formula; theory; remark; ideal work of separation (W_sep) [J m-2]
Tl(0001)/Hf-terminated aluminium diboride-structured HfB2(0001) interface; ML-r²SCAN+rVV10; this method failed a lab check; 2.30
Al(001) on Mo2N(101) (anti-anatase structure); ML-r²SCAN+rVV10; this method failed a lab check; 3.23
Re(0001) on ThO2(110) (fluorite structure); ML-r²SCAN+rVV10; this method failed a lab check; 1.23
AgMg(110)/rock salt-structured KBr(001) interface; ML-r²SCAN+rVV10; this method failed a lab check; 0.30
Au(001)/rock salt-structured LiF(110) interface; ML-r²SCAN+rVV10; this method failed a lab check; 0.51
Na(110)/Ta-terminated aluminium diboride-structured TaB2(0001) interface; ML-r²SCAN+rVV10; this method failed a lab check; 1.52
Pd(001)/rock salt-structured CaO(110) interface; ML-r²SCAN+rVV10; this method failed a lab check; 1.78
Ta(110)/ζ-Fe2N-structured W2C(101) interface; ML-r²SCAN+rVV10; this method failed a lab check; 5.05
Fe(110)/Ru-terminated caesium chloride-structured RuSi(111) interface; ML-r²SCAN+rVV10; this method failed a lab check; 4.03
Ta(110)/In2O3(110) (bixbyite type) interface; ML-r²SCAN+rVV10; this method failed a lab check; 3.31
Re(0001) on ReO3(110) (rhenium trioxide structure); ML-r²SCAN+rVV10; this method failed a lab check; 1.76
Al(111)/rock salt-structured BaO(001) interface; ML-r²SCAN+rVV10; this method failed a lab check; 0.94